Estimates from a network trained on simulations:

Task: estimate the ML-r2SCAN with HSE06 band edges result for ZrZn in contact with Ge(111) (remark: this method failed a lab check).
Answer: electron Schottky barrier 0.48 eV

Q: What does ML-r2SCAN give for Cs2Sr3CeTe3O19 in R-3m?
A: The conduction-band effective mass is 15.0 m0.